# Neural-network predictions (not calculations)

With ML-HSE06, we obtain for substitutional Er on the Ag site in Ag2AlInSe4 (I-4) (remark: further charges may be stable; 4f levels left out) a (+/0) level relative to the valence band maximum of 1.56 eV.

Calculations on Mg_In in indium mononitride (P63mc, #186) with ML-HSE06 (remark: further charges may be stable) yield a (+/0) level relative to the valence band maximum of 0.01 eV.

Calculations on F on Se's site in CuHgSeBr (Pmma) with ML-r2SCAN+rVV10 with HSE06 band edges (remark: further charges may be stable) yield a (+/0) level relative to the valence band maximum of 0.42 eV.

Calculations on Li vacancy in Li3SmAt6 (C2/m) with ML-r2SCAN with HSE06 band edges (remark: further charges may be stable; 4f levels left out) yield a (+/0) level relative to the valence band maximum of 0.24 eV.

Calculations on B_Al in ordered Ga1.5Al0.5O3 (P-1, #2) with ML-HSE06 (remark: further charges may be stable) yield a (+/0) level relative to the valence band maximum of 1.03 eV.

Calculations on Hf_Zn in Hf2ZnO5 (Cmcm, #63) with ML-HSE06 (remark: further charges may be stable) yield a (+/0) level relative to the valence band maximum of 4.92 eV.

With ML-DD-RSH-CAM, we obtain for V_O in Al2Be2Ba2O7 (P312, #149) (remark: further charges may be stable) a (+/0) level relative to the valence band maximum of 4.98 eV.

With ML-r2SCAN+rVV10 with HSE06 band edges, we obtain for Si_Ga in GaInS3 (Cmc21, #36) (remark: further charges may be stable) a (+/0) level relative to the valence band maximum of 2.70 eV.

Calculations on S_Hg in BaHgS2 (P-4m2, #115) with ML-r2SCAN with HSE06 band edges (remark: further charges may be stable) yield a (+/0) level relative to the valence band maximum of 0.62 eV.

Calculations on F_O in PdSe2O5 (C2/c, #15) with ML-r2SCAN+rVV10 with HSE06 band edges (remark: further charges may be stable) yield a (+/0) level relative to the valence band maximum of 1.72 eV.

With ML-r2SCAN with HSE06 band edges, we obtain for N_O in barium trimolybdate (P21/c, #14) (remark: further charges may be stable) a (+/0) level relative to the valence band maximum of 1.71 eV.

With ML-HSE06, we obtain for V_P in AgCaP (P63/mmc, #194) (remark: further charges may be stable) a (+/0) level relative to the valence band maximum of 0.43 eV.